# Output of a DFT surrogate for known or invented materials

| Formula | Space group | System | Method | Remark | Result |
|---|---|---|---|---|---|
| Hf2N2Se | P63/mmc, #194 | C incorporated on the N sublattice (C_N) | ML-r2SCAN with HSE06 band edges | further charges may be stable | transition level above valence band (+1/0) 0.04 eV |
| PtSeS (100) surface | P213, #198 | - | ML-r²SCAN | - | ionization potential 5.42 eV |
| monolayer Bi2Te3 on an Ir (111) electrode | - | - | ML-r2SCAN+rVV10 | - | unrelaxed work of separation 1.63 J/m² |
| Ni2Cs4Te5S | P1, #1 | - | ML-r2SCAN+rVV10 | - | bulk modulus 18.3 GPa |
| InScO3 | P42/mbc | - | ML-HSE | - | static dielectric constant 13.6 |
| NiGeP2O8 | C2/m, #12 | - | ML-r²SCAN | - | formation energy -2.06 eV per atom |
| FeCuY2O6 | P21/c, #14 | for T = 300 K | ML-r²SCAN | - | isotopically pure lattice thermal conductivity 6.1 W/(m K) |
| amorphous Al2O3-HfO2-TiO2 (molar ratio 40.8:39.4:19.7) | - | - | ML-r2SCAN with HSE06's shift | a learned potential made the glass; this method failed a lab check | estimated Tauc gap 4.35 eV |
| P63/mmc TaS2(0001) on P213 OsSi(110) | - | - | ML-r2SCAN+rVV10 | this method failed a lab check | work of separation 1.27 J/m² |
| amorphous Ti39Ta30Zr19Si12 | - | - | ML-r²SCAN | a learned potential made the glass; the modulus is about 15% above a fully relaxed glass's | Young's modulus 111 GPa |
| Rh3Ti2Sn3 | P4/mmm | - | ML-r²SCAN | - | shear modulus 50 GPa |
| TaLuO4 | P2/c, #13 | Zr incorporated on the Lu sublattice (Zr_Lu) | ML-r2SCAN with HSE06 band edges | further charges may be stable | transition level above valence band (+1/0) 4.90 eV |